Machine-learning estimates, not calculations

ML-estimated HSE06 gives Cr at an interstitial site as a nearest neighbour of the C-on-Si substitution in 4H-SiC [P63mc] a reaction energy gain for C_Si(0) + Cr_i(0) → C_Si–Cr_i(0) of 1.71 eV. ML-estimated r2SCAN predicts that Se in interstitial configuration [0] in Sc2O3 (bixbyite) has a migration barrier of 1.37 eV. ML-predicted HSE06 gives interstitial Be next to interstitial O in θ-Al2O3 a complex binding energy with E_F at the valence band's top of -0.64 eV. ML-HSE06 gives the F interstitial next to Ge substituting for Hf in Hf0.5Zr0.5O2 in hafnia's polar orthorhombic form, with Hf and Zr in alternate (001) planes a binding energy of the complex formed via Ge_Hf(0) + F_i(+1) → Ge_Hf–F_i(+1) of 0.51 eV. estimated HSE06 predicts that F at a C site next to substitutional Fe on the C sublattice in C [Fd-3m] has a binding energy (attraction positive) for F_C(-2) + Fe_C(-1) → F_C–Fe_C(-3) of 4.48 eV. ML-predicted HSE06 gives a complex of substitutional Si on the O site and a single Ta atom replacing Hf at nearest-neighbour separation in monoclinic HfO2 [P21/c] (remark: shallow levels aren't counted) a thermodynamic charge transition level (+1/0) from the valence band of 3 eV. ML-estimated HSE06 gives a complex of Pt at a Si site and interstitial Be in SiGe, ordered as zinc blende (the real alloy is random) an energy gain upon Pt_Si(0) + Be_i(+2) → Pt_Si–Be_i(+2) of 0.53 eV. estimated HSE06 gives Mn on Al's site next to S on N's site in 2H-AlN a neutral complex dissociation energy of 4.03 eV. ML-predicted HSE06 gives Sb replacing a Ge atom beside C at a Ge site in diamond-cubic Ge [Fd-3m] (remark: shallow levels aren't counted) a position of the 0/-1 level above the VBM of 0.67 eV. surrogate r2SCAN predicts that interstitial bromine diffusion in SiO2 [P3221] (α-quartz, charge +1) has a migration barrier of 0.4 eV. ML-HSE06 gives Fe on Ga's site next to interstitial Ga in hexagonal GaN a binding energy (positive if they attract) (Fe_Ga(0) + Ga_i(+2) → Fe_Ga–Ga_i(+2)) of 2.41 eV. surrogate HSE06 predicts that diffusing Al interstitials with charge -1 in Si [Fd-3m] (diamond-cubic) has a migration barrier of 0.91 eV. ML-estimated HSE06 predicts that C on O's site next to a vacancy of Ge in alpha-quartz GeO2 [P3121] (remark: shallow levels aren't counted) has a thermodynamic charge transition level (0/-2) from the valence band of 4.56 eV. ML-HSE06 gives the Nb_W-K_i pair in bulk 2H-WSe2 a binding energy evaluated at the conduction band's bottom of 0.39 eV. ML-estimated r2SCAN gives diffusion of interstitial vanadium in ordered crystalline InGaZnO4 [P2/m] (charge state +5) a migration barrier of 1.57 eV. ML-HSE06 gives interstitial Cu next to interstitial Ga in β-Ga2O3 (remark: shallow levels aren't counted) a +5/+4 thermodynamic level (from VBM) of 1.17 eV. estimated r2SCAN predicts that the +3 state of interstitially diffusing Y in LiTaO3 [R3c] (rhombohedral) has a migration barrier of 2.77 eV. ML-HSE06 gives substitutional Ca on the Mo site as a nearest neighbour of a single Mo vacancy in 2H-MoS2 [P63/mmc] a binding energy when E_F lies at mid-gap of 1.49 eV. estimated HSE06 predicts that the Be_B-Mo_B pair in h-BN [P63/mmc] has a pair binding energy (Be_B(-1) + Mo_B(+2) → Be_B–Mo_B(+1)) of 2.13 eV. ML-predicted r2SCAN predicts that Zn on interstitial sites carrying total charge +2 in zinc-blende AlAs has a rate-limiting migration barrier of 0.53 eV. ML-predicted HSE06 gives Cl on O's site next to interstitial Na in monoclinic ZrO2 (remark: shallow levels aren't counted) an energy of the +1/0 transition above the valence band top of 4.74 eV. estimated HSE06 predicts that a vacancy left by a missing Y atom and the W_Y substitutional defect side by side in cubic Y2O3 [Ia-3] has a binding energy (positive if they attract) (W_Y(+3) + v_Y(0) → W_Y–v_Y(+3)) of 0.73 eV.